Output of a DFT surrogate.

ML-DD-RSH-CAM run on Zn3Ca3Te2O12 (Ia-3d), substitutional Li impurity at the Ca site (Li_Ca) (remark: further charges may be stable) finished: (-/0) thermodynamic transition level above the valence band edge = 2.2 eV
ML-HSE06 run on Al2TiO5 (Cmc21), I on O's site (remark: further charges may be stable) finished: (-/0) thermodynamic transition level above the valence band edge = 4.6 eV